Estimates from a network trained on simulations (not simulated directly):

With ML-r2SCAN, we obtain for EuRh3B2 (space group No. 191) a ρ(300 K) of 26.3 μΩ cm. With ML-r2SCAN, we obtain for Ni3Au2Ga (space group No. 123) a bulk modulus B of 178 GPa. With ML-r2SCAN, we obtain for Li3UPu2S6 (space group No. 12) a formation energy per atom of -1.87 eV per atom. With ML-r2SCAN, we obtain for the (311) surface of MgCuAs (space group F-43m) an E_vac − E_F of 3.73 eV. With ML-r2SCAN, we obtain for Mo3Ti/ZrO2, with 2 interfacial O atoms per nm² (remark: a learned potential made the glass; this method failed a lab check) an effective work function of 3.95 eV. With ML-r²SCAN+rVV10, we obtain for amorphous Si0.5Zr0.38Ge0.12O2 (remark: a learned potential made the glass) a density of 3.53 g/cm^3. Calculations on amorphous Ga46Mg43Se11 oxide with an ML model of a learned potential yield a density of 3.74 g/cm^3. Calculations on Ga2Mg4O9 (space group No. 165) with ML-r2SCAN yield an effective mass of electrons of 1.52 m0.